Output of a DFT surrogate:

Calculations on B2 Cu1 O6 Sn2 (P21/c) (300 K) with ML-r2SCAN yield a lattice thermal conductivity κl in the absence of isotopic disorder of 1.65 W m-1 K-1.

Calculations on B1 O5 Sb1 Zn1 (P-42m) (300 K) with ML-r2SCAN yield a lattice thermal conductivity κl in the absence of isotopic disorder of 10.9 W m-1 K-1.